| formula | space group | system | theory | result |
|---|---|---|---|---|
| AlZn<sub>2</sub>AgS<sub>4</sub> | Pmn2<sub>1</sub>, #31 | (120) surface plane | ML-r²SCAN | VBM depth below vacuum 6.21 eV |
| Be<sub>2</sub>Zn<sub>3</sub>O<sub>5</sub> | P3, #143 | - | ML-r²SCAN | bulk modulus B 173 GPa |